rhombohedral ScZnAsSe in #166, at 300 kelvin | ML-r²SCAN+rVV10 | isotopically pure lattice thermal conductivity: 4.5 W/(m K)
orthorhombic MgPuMnS4 in #74, at 300 kelvin | ML-r2SCAN meta-GGA | isotopically pure lattice thermal conductivity: 3.8 W/(m K)
tetragonal VOCl3 in #88, temperature: 300 | ML-r2SCAN meta-GGA | mean lattice thermal conductivity with one isotope of each element at 300 K by the Boltzmann equation in r2SCAN: 0.80 W/(m K)
monoclinic Sr3La3Al3Ge2Se3S13 in #11, at 300 kelvin | ML-r²SCAN+rVV10 | isotopically pure lattice thermal conductivity: 0.81 W/(m K)